Machine-learning estimates, not calculations

Fm-3m Co2MnSi (111) deposited on Pnma Ni3B (010); ML-r²SCAN+rVV10; work of separation: 4.7 J/m²
Fddd TiSi2(111) on Pnma CaH2(011); ML-r²SCAN+rVV10 (remark: this method failed a lab check: work of separation); work of separation: 1.3 J/m²
Pmmn CuTe (001) deposited on P-3m1 AgScSe2 (10-10); ML-r²SCAN+rVV10 (remark: this method failed a lab check: work of separation); work of separation: 0.3 J/m²
Pm-3m VIr3 (111) deposited on C2/m Nb6C5 (021); ML-r²SCAN+rVV10; work of separation: 4 J/m²
P63/mcm Hf5Ge3(10-10) on Fm-3m Ag(100); ML-r²SCAN+rVV10; work of separation: 2.7 J/m²
P-3m1 CaZn2P2(10-11) on Fdd2 Ba3P4(010); ML-r²SCAN+rVV10; work of separation: 0.7 J/m²
P21/c Ba2TiO4(010) on P21/c SrBiO3(011); ML-r²SCAN+rVV10; work of separation: 1.4 J/m²
interface between Pt3Sn (111) and rock salt-type NaCl (110); ML-r²SCAN+rVV10 (remark: this method failed a lab check: a work of adhesion's change between two substrates); work of separation: 0.5 J/m²
P6_3/mmc Mg (10-10) deposited on Pm-3m FeRh (110); ML-r²SCAN+rVV10; work of separation: 2.5 J/m²
P42/mnm MoO2(100) on R-3m RbNdS2(0001); ML-r²SCAN+rVV10 (remark: this method failed a lab check: work of separation); work of separation: 0.4 J/m²
Imm2 Cu2SnTe3 (101) deposited on F-43m AlP (111)A; ML-r²SCAN+rVV10 (remark: this method failed a lab check: work of separation); work of separation: 1.2 J/m²
I4/mmm ZrAl3(001) on Immm V3B4(110); ML-r²SCAN+rVV10; work of separation: 3.3 J/m²
F-43m ZrCoBi(110) on Fd-3m Si(110); ML-r²SCAN+rVV10; work of separation: 2.4 J/m²
interface between Sr (001) and MnP-type PdSi (111); ML-r²SCAN+rVV10 (remark: this method has passed no lab check, and failed one on pairs that react); work of separation: 2 J/m²
P-3m1 Sb2Te (0001) deposited on Pm-3m VIr3 (110); ML-r²SCAN+rVV10; work of separation: 2.6 J/m²
Fm-3m Cu(111) on Fm-3m GeTe(100); ML-r²SCAN+rVV10 (remark: this method failed a lab check: work of separation); work of separation: 1.6 J/m²
Fm-3m LiBr (100) deposited on Cmm2 V2MoO8 (010); ML-r²SCAN+rVV10; work of separation: 0.4 J/m²
I-42d AgGaSe2 (103) deposited on C2/m Ga2O3 (100); ML-r²SCAN+rVV10; work of separation: 0.3 J/m²
Pm-3m BaNbO3(110) on P63/mmc CrSb(10-10); ML-r²SCAN+rVV10; work of separation: 1.4 J/m²
Fm-3m NdSb (100) deposited on F-43m CdTe (110); ML-r²SCAN+rVV10 (remark: this method failed a lab check: work of separation); work of separation: 0.6 J/m²
R-3m RbLuO2(10-14) on P-3m1 La2O3(0001); ML-r²SCAN+rVV10; work of separation: 1 J/m²
P6/mmm FeSn (0001) deposited on Fm-3m PbTe (111); ML-r²SCAN+rVV10 (remark: this method failed a lab check: work of separation); work of separation: 0.7 J/m²
Cmcm LaRh (010) deposited on P6/mmm NdGa2 (10-11); ML-r²SCAN+rVV10; work of separation: 1.9 J/m²
interface between TiAl (101) and α-MoB-type MoB (110); ML-r²SCAN+rVV10 (remark: this method has passed no lab check, and failed one on pairs that react); work of separation: 3.7 J/m²